Machine-learning estimates, not calculations

Calculations on Sb$_\text{i}$ diffusion in zirconium silicate (ZrSiO$_{4}$) (I4$_{1}$/amd) (zircon-type, net charge 0) with ML-estimated r²SCAN yield a migration barrier of 0.42 eV. With surrogate r²SCAN, we obtain for W$_\text{i}$ diffusion in YAG (Y$_{3}$Al$_{5}$O$_{12}$) (Ia$\bar{3}$d) (garnet, singly positive) a migration barrier of 1.24 eV. With ML-estimated r²SCAN, we obtain for Ag migration by the interstitial mechanism in In2O3 (Ia-3) (bixbyite, charge +2) a migration barrier of 0.78 eV. Calculations on Bi$_\text{i}$ diffusion in yttrium oxide (Y$_{2}$O$_{3}$) (Ia$\bar{3}$) (bixbyite, triply positive) with ML-predicted r²SCAN yield a migration barrier of 1.75 eV. With surrogate r²SCAN, we obtain for Co migration by the interstitial mechanism in HfO2 (Pca21) (polar orthorhombic, charge -1) a migration barrier of 1.23 eV. With ML-estimated r²SCAN, we obtain for vacancy-mediated chromium diffusion on the zirconium sublattice in zirconium nitride (ZrN) (Fm$\bar{3}$m) (rock-salt) a migration barrier of 3.73 eV. With surrogate r²SCAN, we obtain for Ga migration by the interstitial mechanism in BeO (P63mc) (wurtzite, charge +3) a migration barrier of 1.5 eV. Calculations on interstitial vanadium diffusion in ordered Si$_{0.5}$Ge$_{0.5}$ (F$\bar{4}$3m) (ordered zinc-blende, doubly positive) with ML-predicted HSE yield a migration barrier of 1.49 eV. With ML-predicted HSE, we obtain for B$_\text{i}$ diffusion in germanium dioxide (GeO$_{2}$) (P3$_{1}$21) (α-quartz, singly positive) a migration barrier of 1.52 eV. With ML-predicted r²SCAN, we obtain for Cu$_\text{i}$ diffusion in yttrium fluoride (YF$_{3}$) (Pnma) (orthorhombic, singly positive) a migration barrier of 1.08 eV. Calculations on vacancy-mediated carbon diffusion on the oxygen sublattice in alumina (Al$_{2}$O$_{3}$) (C2/m) (θ-phase, doubly positive) with ML-r²SCAN yield a migration barrier of 2.78 eV. With surrogate r²SCAN, we obtain for vacancy-mediated copper diffusion on the carbon sublattice in tantalum carbide (TaC) (Fm$\bar{3}$m) (rock-salt) a migration barrier of 4.11 eV. With ML-predicted r²SCAN, we obtain for He$_\text{i}$ diffusion in cobalt disilicide (CoSi$_{2}$) (Fm$\bar{3}$m) (fluorite-type) a migration barrier of 0.36 eV. Calculations on C$_\text{i}$ diffusion in tin monoxide (SnO) (P4/nmm) (tetragonal, net charge 0) with ML-estimated HSE yield a migration barrier of 1.48 eV. With ML-r²SCAN, we obtain for vacancy-mediated magnesium diffusion on the silicon sublattice in nickel monosilicide (NiSi) (Pnma) (orthorhombic) a migration barrier of 1.84 eV. Calculations on vacancy-mediated tin diffusion on the zirconium sublattice in zirconia (ZrO$_{2}$) (P4$_{2}$/nmc) (tetragonal, net charge -4) with ML-r²SCAN yield a migration barrier of 2.87 eV.